Note: every value here is a machine-learned estimate of the named method's result; none was calculated or measured. Some random noise has been added.

System: the Rh(001)/scheelite-type BaWO4(001) boundary decorated with N at 0.67 monolayer coverage (remark: this method failed a lab check: a work of adhesion's change between two substrates); functional: surrogate r2SCAN+rVV10; work of separation (relaxed, with the impurity staying on whichever surface gives the lower energy): 0.42 J/m2.
Estimated segregation energy (final minus initial energy as the dopant leaves the semiconductor interior for the best interface site) for a substitutional N atom at the Si(001) face beneath a layer of YIn3 (remark: an idealized interface) (surrogate r2SCAN): about -2.5 eV.
The surrogate HSE06 number for the pair binding energy of the 1NN complex of Na substituting for Ca with the H_F substitutional defect in CaF2 (remark: all defects neutral) is 0.8 eV.
Surrogate r2SCAN predicts the impurity-modified work of separation for Sc(0001) on Si2N2O(110) (sinoite structure) with 1.3e15 atoms/cm² of N between them (remark: not checked against measurements) to be 1.8 J/m2.
System: NiAl(110) deposited over 2.6 atoms/nm² of C on WB(112) (α-MoB structure) (remark: not checked against measurements); functional: surrogate r2SCAN; relaxed work of separation (impurity left on the energetically preferred surface): about 2.7 J/m2.
Note on the Co_i defect attached to a monovacancy with four Sn substituted in its first shell in silicon: interstitial detachment energy (cost of moving the added interstitial far from the cluster, all species neutral) with surrogate HSE06 is about 1.78 eV.
This section concerns S at an interstitial site and an extra S atom between lattice sites on neighbouring sites in Ge, whose binding energy (energy released when two neutral defects form a neutral pair) in surrogate HSE06 is 0.9 eV.
Method: surrogate HSE06; property: vacancy-dopant cluster binding energy (amount by which the neutral cluster lies below all its isolated neutral parts); structure: a vacancy whose nearest neighbours include two Se and one Ge in silicon; value: about 5.8 eV.
In the case of an interface holding an amount of C equivalent to 1.23 ML between In(101) and HfO2(-111) (baddeleyite structure) (remark: not checked against measurements), the work of adhesion (energy per area to part the interface into relaxed surfaces, leaving the impurity where the energy is lower) from surrogate r2SCAN is 0.5 J/m2.
Surrogate r2SCAN predicts the interface segregation energy for interstitial Al at the interface of NiB (relaxed from COD 9008947) on Si(110) (remark: an idealized interface) to be about -2.4 eV.
The neutral-pair binding energy (positive when the pair is more stable than its separate neutral parts) for the Hf-on-Si substitution and the Zn_Si substitutional defect on neighbouring sites in SiGe, ordered as zinc blende (the real alloy is random), according to surrogate HSE06, is about 0.4 eV.
At the surrogate r2SCAN+rVV10 level, the work of separation (relaxed, with the impurity staying on whichever surface gives the lower energy) for the Al3Sc(111)/rutile-type IrO2(100) stack with H at an areal density of 7.8 nm^-2 between the layers (remark: this method has passed no lab check, and failed one on pairs that react) is about 5.0 J/m².
In this work, the segregation energy (best interface site versus semiconductor bulk, negative values favour pile-up) for the Pt_i defect at the Si(001) face beneath a layer of amorphous ErLaO3 (remark: an idealized interface; a learned potential made the glass) at the surrogate r2SCAN level is -1.0 eV.
